bilayer NiGeTe3 was studied in ML-r2SCAN+rVV10 (remark: this method failed a lab check), where its W_sep equals 0.356 J/m^2.

BL AgCAs₂H₃ was studied in ML-r2SCAN+rVV10 (remark: this method failed a lab check), where its W_sep equals 0.289 J/m^2.

Within ML-r2SCAN+rVV10, BL NbBr₃ (remark: this method failed a lab check) is found to have a W_sep of 0.215 J/m^2.

Within ML-r2SCAN+rVV10, BL Ta₂MoSe₆ (remark: this method failed a lab check) is found to have a W_sep of 0.362 J/m^2.

Within ML-r2SCAN+rVV10, BL NaSnAsO₃F(OH) (remark: this method failed a lab check) is found to have a W_sep of 0.538 J/m^2.

BL CuC₆Cl₆H₄O₂ was studied in ML-r2SCAN+rVV10 (remark: this method failed a lab check), where its W_sep equals 0.208 J/m^2.

BL Ta₂SnSe₇ was studied in ML-r2SCAN+rVV10 (remark: this method failed a lab check), where its W_sep equals 0.313 J/m^2.

Within ML-r2SCAN+rVV10, BL GaSiSe (remark: this method failed a lab check) is found to have a W_sep of 0.249 J/m^2.

BL GaTiS was studied in ML-r2SCAN+rVV10 (remark: this method failed a lab check), where its W_sep equals 0.424 J/m^2.

Within ML-r2SCAN+rVV10, BL LiGaP₂S₆ (remark: this method failed a lab check) is found to have a W_sep of 0.242 J/m^2.

Within ML-r2SCAN+rVV10, BL TaFeSe₃ (remark: this method failed a lab check) is found to have a W_sep of 0.314 J/m^2.

Within ML-r2SCAN+rVV10, BL TaFe₂Te₂ (remark: this method failed a lab check) is found to have a W_sep of 0.370 J/m^2.

bilayer ThNBr was studied in ML-r2SCAN+rVV10 (remark: this method failed a lab check), where its W_sep equals 0.368 J/m^2.

BL Ge₂Se₃ was studied in ML-r2SCAN+rVV10 (remark: this method failed a lab check), where its W_sep equals 0.272 J/m^2.

BL MnTe₂ was studied in ML-r2SCAN+rVV10 (remark: this method failed a lab check), where its W_sep equals 0.384 J/m^2.

BL ThTe₂ was studied in ML-r2SCAN+rVV10 (remark: this method failed a lab check), where its W_sep equals 0.255 J/m^2.